Machine-learning estimates, not calculations

| crystal | symmetry | system | method | binding energy Eb for neutral defects (> 0 is attractive) [eV] |
|---|---|---|---|---|
| 4H-silicon carbide | P63mc, No. 186 | Sb_C-K_i complex | surrogate HSE06 hybrid DFT | 0.01 |